Machine-learning estimates, not calculations

- monoclinic ZrO2, In_Zr substitutional defect immediately neighbouring a single Sr atom replacing Zr: estimated HSE06 (remark: shallow levels aren't counted) thermodynamic -1/-3 level above the valence band 1.75 eV
- rhombohedral LaAlO3, Fe_La substitutional defect immediately neighbouring the La vacancy: ML-estimated HSE06 (remark: shallow levels aren't counted) -3/-4 level, VBM-referenced 3.11 eV
- monoclinic HfO2, Li in place of one Hf atom next to Ti substituting for Hf: ML-estimated HSE06 (remark: shallow levels aren't counted) ε(-1/-3) − E_V 1.75 eV
- Hf0.5Zr0.5O2 in hafnia's polar orthorhombic form, with Hf and Zr in alternate (001) planes, Re_Zr substitution paired with substitutional Y on the Hf sublattice: surrogate HSE06 (remark: shallow levels aren't counted) E(-3/-4) − E_VBM 5.26 eV
- zinc-blende GaP, Cr at an interstitial site as a nearest neighbour of Nb substituting for Ga: ML-HSE06 (remark: shallow levels aren't counted) 0/-1 level relative to the VBM 2.01 eV
- diamond, single Mn atom replacing C next to P occupying one C site: ML-predicted HSE06 (remark: shallow levels aren't counted) E(+1/0) − E_VBM 2.96 eV
- alpha-Al2O3 (space group R-3c), As_Al-W_Al complex: ML-HSE06 (remark: shallow levels aren't counted) transition level above valence band (-3/-4) 7.91 eV
- rutile GeO2 (space group P42/mnm), Li_Ge-Sb_Ge complex: estimated HSE06 (remark: shallow levels aren't counted) transition level above valence band (0/-1) 1.07 eV
- 4H-SiC, I on C's site next to interstitial N: ML-HSE06 (remark: shallow levels aren't counted) energy of the +1/0 transition above the valence band top 2.28 eV
- zinc-blende GaAs, Sr on Ga's site next to interstitial F: estimated HSE06 (remark: shallow levels aren't counted) 0/-2 level relative to the VBM 0.54 eV
- zinc-blende SiGe (space group F-43m), As at a site normally held by Si and an extra N atom between lattice sites on neighbouring sites, an ordered alloy: ML-predicted HSE06 (remark: shallow levels aren't counted) ε(+1/0) referenced to the valence band edge 0.13 eV
- alpha-quartz SiO2 (space group P3221), B occupying one Si site and O at an interstitial site on neighbouring sites: estimated HSE06 (remark: shallow levels aren't counted) ε(+1/0) referenced to the valence band edge 1.23 eV
- wurtzite GaN (space group P63mc), Ga on N's site next to Y on Ga's site: surrogate HSE06 (remark: shallow levels aren't counted) ε(0/-1) referenced to the valence band edge 2.54 eV
- zincblende AlAs (space group F-43m), interstitial hydrogen atom paired with an interstitial vanadium atom: surrogate HSE06 (remark: shallow levels aren't counted) double donor level (+2/+1) above Ev 0.06 eV
- zinc-blende CdTe, complex of Si occupying one Te site and the Ni_i defect at nearest-neighbour separation: ML-predicted HSE06 (remark: shallow levels aren't counted) E(+2/0) − E_VBM 0.18 eV
- 2H-WS2 (space group P63/mmc), nearest-neighbor pair of a Fe atom at an interstitial site and a Si atom occupying a S site: ML-HSE06 (remark: shallow levels aren't counted) transition level above valence band (+2/+1) 0.03 eV
- zircon, ZrSiO4, interstitial K beside Fe on the Si site: estimated HSE06 (remark: shallow levels aren't counted) transition level for +1/0 relative to the VBM 1.29 eV
- w-AlN, complex of lithium substituting for aluminum and molybdenum on the aluminum site: estimated HSE06 (remark: shallow levels aren't counted) location of ε(-1/-2) above the valence band edge 4.45 eV
- cubic In2O3, C on the O sublattice and Li at an interstitial site side by side: ML-predicted HSE06 (remark: shallow levels aren't counted) transition level for +3/+1 relative to the VBM 2.32 eV
- wurtzite BeO, first-neighbour pair formed by substitutional Hf on the Be site and the Na_Be substitutional defect: estimated HSE06 (remark: shallow levels aren't counted) transition level above valence band (+1/0) 7.1 eV